formula & symmetry & system & functional & result \\
\hline
CrNi6Ag & P4/mmm & (101) surface & an ML model of the study of adsorption in HSE06+D4 (starting from r2SCAN's structures) & energy of adsorption of hydrogen from D4-corrected HSE06 -0.92 eV \\
GePt4Te5 & I4/mmm & (114) surface & an ML model of the study of adsorption in HSE06 (starting from r2SCAN's structures) & hydrogen adsorption energy calculated with the HSE06 hybrid functional -0.21 eV \\